an ML model of a learned potential predicts that glassy aluminum titanium silicon oxide (Al$_{0.39}$Ti$_{0.38}$Si$_{0.23}$O$_{1.805}$) has a mass per unit volume of 3.17 g/cm^3.

ML-r²SCAN gives amorphous Mg46As29Ti13Al12 oxide (remark: a learned potential made the glass) an energy of formation (E$_{form}$) of -2.70 eV per atom.

ML-HSE gives Cr$_3$SnSb$_3$Pd$_2$O$_{18}$ in No. 102 an ion-clamped dielectric constant of 5.49.

ML-r2SCAN with HSE06 band edges predicts that Cu on Ba's site in BaCu2GeS4 in P3221 (remark: further charges may be stable) has a (0/-) CTL above the VBM of 0.31 eV.

ML-r²SCAN predicts that a single aluminum impurity atom in W has a solution energy E$_{sol}$ (elemental solute reference) of 0.02 eV.

ML-r²SCAN gives the a-SiO$_2$/a-HfO$_2$ heterostructure with a ternary oxide interlayer of 50 cation% Sn and 50 cation% Li (remark: a learned potential made the glass; this method failed a lab check; the HfO2 is largely crystalline) a V$_{th}$ shift of -0.479 V.

ML-r²SCAN predicts that one germanium and one cobalt atom with their lattice sites swapped in Hf$_2$CoGe$_2$ in No. 12 (charge: 0) has an E$_f$ (close antisite pair) of 2.18 eV.

ML-r2SCANh gives Be$_2$Sn$_2$As$_3$N in No. 5 a total (electronic + ionic) dielectric constant of 13.6.